Surrogate-model predictions

## NbSe2(0001) on Ti3O(10-10)
surrogate r2SCAN+rVV10 results
work of interfacial separation: 2.41 J/m2

## P213 PtAl(100) on P6222 TaGe2(10-10)
surrogate r2SCAN+rVV10 results
work of interfacial separation: 2.51 J/m2

## In(001) on NbAs2(20-1)
surrogate r2SCAN+rVV10 results
work of interfacial separation: 1.61 J/m2

## Fm-3m NdS(100) on Cmcm ZrSi2(001)
surrogate r2SCAN+rVV10 results
work of interfacial separation: 1.4 J/m2

## TiSi2(001) [Fddd] on RbTbS2(0001)
surrogate r2SCAN+rVV10 results
remark: this method failed a lab check: work of separation
work of interfacial separation: 0.27 J/m2

## I-4 Ni3P(110) on Pm-3m Sc3InN(100)
surrogate r2SCAN+rVV10 results
work of interfacial separation: 3.05 J/m2

## I-42d CdSiAs2(110) on I-42d MgGeP2(110)
surrogate r2SCAN+rVV10 results
work of interfacial separation: 1.57 J/m2

## Hf3Ge(100) on SrRuO3(010)
surrogate r2SCAN+rVV10 results
work of interfacial separation: 5.28 J/m2

## ZrRu(110) on V2GaC(0001)
surrogate r2SCAN+rVV10 results
work of interfacial separation: 4.54 J/m2

## rhombohedral Al2O3(0001) on Ge2As2Te5(0001)
surrogate r2SCAN+rVV10 results
work of interfacial separation: 0.48 J/m2

## TaAs2(10-1) on PtSi(101)
surrogate r2SCAN+rVV10 results
work of interfacial separation: 1.6 J/m2

## tetragonal BaTiO3(110) on Se(10-10)
surrogate r2SCAN+rVV10 results
work of interfacial separation: 0.33 J/m2